Machine-learning estimates for materials that may not exist (not calculations)

| compound | functional | remark | n-type Schottky barrier height [eV] |
|---|---|---|---|
| ML ZrSe2 supported on CuZn(110) | ML-r2SCAN+rVV10 with HSE06 band edges | this method failed a lab check | 0.24 |
| ML BiOCl supported on CoSi2(111) | ML-r2SCAN+rVV10 with HSE06 band edges | this method failed a lab check | 0.24 |
| ML WSSe (S side down) supported on Au(111) | ML-r2SCAN+rVV10 with HSE06 band edges | this method failed a lab check | 0.62 |
| ML SnS2 supported on Cu3Au(111) | ML-r2SCAN+rVV10 with HSE06 band edges | this method failed a lab check | 0.18 |
| ML InSe supported on Ag(110) | ML-r2SCAN+rVV10 with HSE06 band edges | this method failed a lab check | 0.10 |
| ML InSe supported on Ag(100) | ML-r2SCAN+rVV10 with HSE06 band edges | this method failed a lab check | 0.12 |
| monolayer SnSe on TiN(100) | ML-r2SCAN+rVV10 with HSE06 band edges | this method failed a lab check | 0.09 |
| ML PdSe2 supported on TaC(100) | ML-r2SCAN+rVV10 with HSE06 band edges | this method failed a lab check | 0.77 |
| monolayer WSSe (S side down) on Ag(100) | ML-r2SCAN+rVV10 with HSE06 band edges | this method failed a lab check | 0.39 |
| monolayer BiOCl on Mg(10-10) | ML-r2SCAN+rVV10 with HSE06 band edges | this method failed a lab check | -0.52 |
| monolayer MoSSe (S side down) on Ir(110) | ML-r2SCAN+rVV10 with HSE06 band edges | this method failed a lab check | 0.74 |
| ML WS2 supported on VN(100) | ML-r2SCAN+rVV10 with HSE06 band edges | this method failed a lab check | 0.30 |